Compound	Space group	System	Method	Remark	Result
Ge/AlAsSb (Sb content 50%) heterojunction, pseudomorphic on Ge(110)	-	-	ML-HSE06 + SOC	this method failed a lab check	valence band offset of Ge with respect to AlAs$_{0.5}$Sb$_{0.5}$ 0.46 eV
melt-quenched amorphous SiC$_{1.326}$ (2.791 g/cc)	-	-	ML-r2SCAN+rVV10	a learned potential made the glass	formation energy per atom 0.29 eV per atom
Ir$_{21}$B$_{8}$	I4$_{1}$/a	neutral V$_{B}$, B-rich limit	ML-r²SCAN	-	E$_{f}$ 1.06 eV
BaRuP	P4/nmm	-	ML-r2SCAN+rVV10	-	free-carrier plasma frequency 2.69 eV
KBa$_{2}$ReO$_{6}$	P2$_{1}$/c	-	ML-r²SCAN	-	effective hole mass 8.4 m0
InP/GaAs0.0625Sb0.9375 on Al0.1875Ga0.8125Sb(001)	-	-	ML-HSE06 + SOC	this method failed a lab check	conduction band offset of GaAs$_{0.0625}$Sb$_{0.9375}$ with respect to InP 0.34 eV
In0.1875Ga0.8125P/AlP0.8125Sb0.1875 on GaAs(001)	-	-	ML-HSE06 + SOC	this method failed a lab check	valence band offset of In$_{0.1875}$Ga$_{0.8125}$P with respect to AlP$_{0.8125}$Sb$_{0.1875}$ 0.08 eV
SrAlO(BO$_{3}$)	Pnma	-	ML-r²SCAN	-	electronic part of the relative permittivity (ε$_{el}$) 2.71
WSi$_{2}$(110)/single-layer SnS$_{2}$ junction	-	-	ML-r2SCAN+rVV10 with HSE06 band edges	this method failed a lab check	n-type SBH 0.37 eV
TiSi$_{2}$(010) [Cmcm] on a β-Li$_{3}$Sb(111) substrate	-	-	ML-r2SCAN+rVV10 with HSE06 band edges	this method failed a lab check	n-type SBH 0.63 eV
SrMg$_{2}$P$_{2}$	P$\bar{3}$m1	-	ML-r²SCAN	-	electronic part of the relative permittivity (ε$_{el}$) 6.84
(1 1 0)-oriented CuNbF$_{6}$ surface	Fm$\bar{3}$m	from the bulk band edges	ML-HSE	-	ionization potential (IP) 6.21 eV
KOsO$_{4}$	P2$_{1}$/c	-	ML-r²SCAN	-	heat of formation -1.37 eV per atom
La$_{3}$Bi	P6$_{3}$/mmc	-	ML-r²SCAN	-	estimated band gap 0.00 eV
melt-quenched amorphous Zr-doped Al$_{2}$O$_{3}$ (15 cation % Zr)	-	-	ML-r2SCAN+rVV10	a learned potential made the glass	density ρ 3.61 g/cm^3
(1 5 0)-oriented Y$_{4}$Sc$_{3}$Ti$_{2}$NiN$_{8}$ surface	Cmcm	-	ML-RPBE	-	OH adsorption energy using the revised PBE functional of Hammer, Hansen and Nørskov -2.01 eV